Estimated by a model fitted to DFT

crystal; case; method; remark; E_C − ε(+1/0) [eV]
monoclinic HfO2; interstitial Li atom and the Ta-on-Hf substitution side by side; estimated HSE06; shallow levels aren't counted; 0.91